Machine-learning estimates, not calculations

We ran surrogate hybrid DFT (HSE06) on Cr hopping between interstitial positions in 3C-SiC (neutral charge state) and found that its migration barrier is 3.12 eV.
When Fe hopping between interstitial positions in zircon-type HfSiO4 (2+ charge state) is calculated with estimated DFT (r2SCAN), the migration barrier is 0.55 eV.
We ran ML-hybrid DFT (HSE06) on a pair made of a substitutional Na impurity at the Ga site and a substitutional I impurity at the O site in monoclinic Ga2O3 and found that its E_bind (positive means attraction) for Fermi energy at mid-gap is 1.41 eV.
When a pair made of a substitutional Mo impurity at the Sn site and a substitutional Al impurity at the Sn site in rutile SnO2 (P4_2/mnm) is calculated with ML-hybrid DFT (HSE06), the E_bind (positive means attraction) for neutral defects is 2.49 eV.
When a pair made of Be at an interstitial site and a substitutional Zr impurity at the La site in rhombohedral perovskite LaAlO3 is calculated with ML-estimated hybrid DFT (HSE06), the E_bind (positive means attraction) for Zr_La^{×} + Be_i^{×} + e⁻ → (Zr_La-Be_i)′ is 0.84 eV.
We ran estimated DFT (r2SCAN) on Nb hopping between interstitial positions in β-Si3N4 (2+ charge state) and found that its migration barrier is 1.3 eV.
When Pd migration by the interstitial mechanism in Al2O3 (R-3c) (corundum, charge +3) is calculated with ML-predicted DFT (r2SCAN), the migration barrier is 3.2 eV.
We ran ML-hybrid DFT (HSE06) on a pair made of Li at an interstitial site and a substitutional F impurity at the O site in cubic Y2O3 (Ia-3) (remark: shallow levels aren't counted) and found that its (2+/0) charge transition level above the VBM is 4.62 eV.
We ran ML-DFT (r2SCAN) on Br hopping between interstitial positions in cuprite Cu2O (1+ charge state) and found that its migration barrier is 0.42 eV.
When a pair made of a substitutional Ta impurity at the Al site and a substitutional Ca impurity at the Al site in 2H-AlN is calculated with estimated hybrid DFT (HSE06) (remark: shallow levels aren't counted), the (2+/+) charge transition level above the VBM is 0.19 eV.
We ran ML-estimated hybrid DFT (HSE06) on a pair made of a substitutional Ti impurity at the La site and a substitutional Sr impurity at the La site in hexagonal La2O3 (remark: shallow levels aren't counted) and found that its (−/2−) charge transition level below the CBM is 0.76 eV.
We ran ML-hybrid DFT (HSE06) on a pair made of Na at an interstitial site and a Ge self-interstitial in diamond-cubic Ge (Fd-3m) and found that its E_bind (positive means attraction) for Ge_i^{×} + Na_i^{•} → (Ge_i-Na_i)^{•} is 0.45 eV.